Rough figures, taken from calculations and perturbed at random

{"formula": "diamond-cubic germanium", "sg": "Fd-3m", "case": "Ga_{Ge}-S_{Ge} associate", "xc": "approximate HSE06 hybrid DFT", "acceptor level (0/-) above Ev [eV]": 0.53}
{"formula": "monoclinic hafnium dioxide", "case": "Ca_{Hf}-Si_{Hf} associate", "xc": "approximate HSE06 hybrid DFT", "remark": "some electrons of Ca_Hf–Si_Hf(-4) may be the host's own; Ca_Hf–Si_Hf(-4) may not be converged; some electrons of Si_Hf(-2) may be the host's own", "binding energy Eb (energy cost of separating the pair) for (Ca_{Hf}–Si_{Hf})^{4-} from Ca_{Hf}^{2-} + Si_{Hf}^{2-} [eV]": -0.61}
{"formula": "alpha-gallium(III) nitride", "case": "Sc_{Ga}-V_{N} associate", "xc": "approximate HSE06 hybrid DFT", "binding energy Eb (energy cost of separating the pair) for neutral defects [eV]": 0.81}
{"formula": "cubic boron nitride (BN)", "sg": "F-43m", "case": "C_{B}-O_{N} associate", "xc": "approximate HSE06 hybrid DFT", "binding energy Eb (energy cost of separating the pair) for neutral defects [eV]": 3.17}
{"formula": "beta-trisilicon tetranitride", "case": "C_{N}-O_{N} associate", "xc": "approximate HSE06 hybrid DFT", "remark": "C_N–O_N(-2) has rearranged away from the named sites; the host may rearrange around C_N–O_N(-2); the host may rearrange around O_N(-1)", "binding energy Eb (energy cost of separating the pair) for (C_{N}–O_{N})^{2-} from C_{N}^{-} + O_{N}^{-} [eV]": -0.51}
{"formula": "wurtzite AlN", "sg": "P63mc", "case": "C on N's site next to interstitial H", "xc": "approximate HSE06 hybrid DFT", "remark": "C_N–H_i(+4) may not be converged", "binding energy Eb (energy cost of separating the pair) for (C_{N}–H_{i})^{4+} from C_{N}^{3+} + H_{i}^{+} [eV]": 0.05}
{"formula": "β-gallia", "sg": "C2/m", "case": "Cl_{O}-Si_{Ga} associate", "xc": "approximate HSE06 hybrid DFT", "binding energy Eb (energy cost of separating the pair) for (Cl_{O}–Si_{Ga})^{2+} from Cl_{O}^{+} + Si_{Ga}^{+} [eV]": -1.41}
{"formula": "alpha-aluminium oxide", "case": "Ge_{Al}-V_{O} associate", "xc": "approximate HSE06 hybrid DFT", "remark": "Ge_Al–v_O(-3) can rearrange into a lower defect; Ge_Al–v_O can rearrange into a lower defect", "triple acceptor level (2-/3-) above Ev [eV]": 6.84}
{"formula": "zinc-blende indium(III) phosphide", "case": "C_{P}-V_{P} associate", "xc": "approximate HSE06 hybrid DFT", "binding energy Eb (energy cost of separating the pair) for EF at midgap [eV]": 0.55}
{"formula": "rutile SnO2", "sg": "P42/mnm", "case": "vacancy of O next to a vacancy of Sn", "xc": "approximate HSE06 hybrid DFT", "remark": "v_O–v_Sn can rearrange into a lower defect; v_Sn can rearrange into a lower defect", "binding energy Eb (energy cost of separating the pair) for (V_{O}–V_{Sn})^{-} from V_{O}^{2+} + V_{Sn}^{3-} [eV]": 4.1}
{"formula": "cubic scandium(III) oxide", "sg": "Ia-3", "case": "H_{i}-H_{i} associate", "xc": "approximate HSE06 hybrid DFT", "transition level (0/2-) above Ev [eV]": 3.57}
{"formula": "Si2N2O", "sg": "Cmc21", "case": "B on Si's site next to a vacancy of O", "xc": "approximate HSE06 hybrid DFT", "binding energy Eb (energy cost of separating the pair) for (B_{Si}–V_{O})^{-} from B_{Si}^{-} + V_{O}^{0} [eV]": 0.22}